# ML estimates for known or invented materials

Compound & Theory & Remark & Result \\
\hline
orthorhombic YF$_3$(010) with an α-BiTaO$_4$(010) overlayer & ML-r2SCAN+rVV10 with HSE06 band edges & - & VBO (BiTaO$_4$ relative to YF$_3$) 4.2 eV \\
tetragonal AlInP$_2$(112) [zincblende (110)] with a tetragonal HfO$_2$(101) overlayer & ML-r2SCAN+rVV10 with HSE06 band edges & - & VBO (HfO$_2$ relative to AlInP$_2$) -3.2 eV \\
trigonal InSiTe$_3$(0001) with a rock-salt TmN(100) overlayer & ML-r2SCAN+rVV10 with HSE06 band edges & 4f levels left out & VBO (TmN relative to InSiTe$_3$) 0.5 eV \\
CaFe2O4-type SrIn$_2$O$_4$(101) with a cubic KZnF$_3$(100) overlayer, coincidence cell 2 & ML-r2SCAN+rVV10 with HSE06 band edges & - & VBO (KZnF$_3$ relative to SrIn$_2$O$_4$) -1.4 eV \\
cubic ZnSe(110) with a rhombohedral B$_6$As(10-11) overlayer & ML-r2SCAN+rVV10 with HSE06 band edges & - & VBO (B$_6$As relative to ZnSe) 0.1 eV \\
trigonal CdAs$_2$O$_6$(10-12) with an orthorhombic GeAsSe(001) overlayer, coincidence cell 2 & ML-r2SCAN+rVV10 with HSE06 band edges & - & VBO (GeAsSe relative to CdAs$_2$O$_6$) 2.6 eV \\
P-3m1 Pr2O2S(0001) on I41/a SrWO4(101) & ML-r2SCAN+rVV10 with HSE06 band edges & 4f levels left out & VBO (Pr$_2$O$_2$S relative to SrWO$_4$) 2.1 eV \\
rhombohedral Sb$_2$Te$_3$(0001) with a trigonal Si$_3$N$_4$(10-10) overlayer & ML-r2SCAN+rVV10 with HSE06 band edges & - & VBO (Si$_3$N$_4$ relative to Sb$_2$Te$_3$) -1.7 eV \\
InSe(0001) (P6$_3$/mmc) with an orthorhombic Ca$_3$VN$_3$(001) overlayer & ML-r2SCAN+rVV10 with HSE06 band edges & - & VBO (Ca$_3$VN$_3$ relative to InSe) 0.4 eV \\
orthorhombic SrCO$_3$(101) with an α-Li$_3$N(11-20) overlayer & ML-r2SCAN+rVV10 with HSE06 band edges & - & VBO (Li$_3$N relative to SrCO$_3$) 3.9 eV \\
hexagonal PbSe(0001) with a trigonal CaCd$_2$As$_2$(0001) overlayer & ML-r2SCAN+rVV10 with HSE06 band edges & - & VBO (CaCd$_2$As$_2$ relative to PbSe) 0.3 eV \\
Fm-3m RbCl(110) on F-43m ZnS(110) & ML-r2SCAN+rVV10 with HSE06 band edges & - & VBO (RbCl relative to ZnS) -2.0 eV \\